Machine-learning estimates, not calculations

## 2H-WS2 (P63/mmc), Sc on W's site next to Si on W's site
surrogate HSE06 hybrid DFT results
binding energy for Sc_{W}′ + Si_{W}^{×} -> (Sc_{W}–Si_{W})′ (positive = bound): 0.33 eV

## ordered Hf0.5Zr0.5O2 (Pc), Al_{Zr}–Br_{O}, compositionally ordered alloy
estimated HSE06 hybrid DFT results
binding energy for neutral defects (positive = bound): 5.4 eV

## alpha-Al2O3 (R-3c), Fe on Al's site next to Ti on Al's site
surrogate HSE06 hybrid DFT results
binding energy for neutral defects (positive = bound): 0.62 eV

## OZn, Nb_{Zn}–H_{i}
surrogate HSE06 hybrid DFT results
binding energy for neutral defects (positive = bound): -0.33 eV